Output of a DFT surrogate for materials that may not exist (not calculations).

According to ML-PBE0, monoclinic SrZnFe2Pb2O7 (C2) has a static dielectric constant κ of 23.5.

At the ML-HSE06 + spin-orbit coupling level, the In0.8125Ga0.1875As/InAs0.5P0.5 heterojunction (substrate: Zn0.5Mg0.5Te(110)) (remark: this method failed a lab check) shows a barrier height for holes going from In0.8125Ga0.1875As to InAs0.5P0.5 of 0.17 eV.

At the ML-r2SCAN+rVV10 level, an orthorhombic Tl2MnO3(302) slab (Pnma) shows a specific surface energy of 0.43 J/m².

At the ML-DFT-r2SCAN level, H29C24N2O16F4 (R3m) shows a r2SCAN electronic dielectric constant of 2.45.

According to ML-HSE06 + spin-orbit coupling, the Al0.1875Ga0.8125Sb/Al0.25Ga0.75As0.0625Sb0.9375 heterojunction (substrate: GaSb(001)) (remark: this method failed a lab check) has a barrier height for electrons going from Al0.1875Ga0.8125Sb to Al0.25Ga0.75As0.0625Sb0.9375 of -0.01 eV.

At the ML-r2SCAN+rVV10 with HSE06 band edges level, substitutional Sb on the Sn site (Sb(Sn)) in tetragonal Cu2CaSnSe4 (I-42m) (remark: further charges may be stable) shows a charge-state transition level (+1/0) referenced to the VBM of 0.70 eV.

According to ML-r2SCAN+rVV10, rhombohedral RbHoS2 (R-3m) has a rigidity modulus of 31.3 GPa.

At the ML model of a learned potential level, amorphous As13Sb21Ga19Te47 shows a specific mass of 5.55 g/cm3.

According to ML-r2SCAN+rVV10, Si0.42Ti0.36Nb0.22O2.11 glass (remark: a learned potential made the glass) has a gravimetric density of 3.20 g/cm3.

At the ML-r2SCAN+rVV10 with HSE06 band edges level, P4/nmm LaCuOSe(102) on I4/m Ba2CaWO6(001) shows a barrier height for holes going from LaCuOSe to Ba2CaWO6 of 2.69 eV.

At the ML-DFT-r2SCAN level, trigonal Fr2PtO2 (P-3) shows a r2SCAN electronic dielectric constant of 4.12.

At the ML-DFT-r2SCAN level, tetragonal Li2SmScFe2H12 (I-42d) (remark: 4f levels left out) shows an estimated bandgap of 2.12 eV.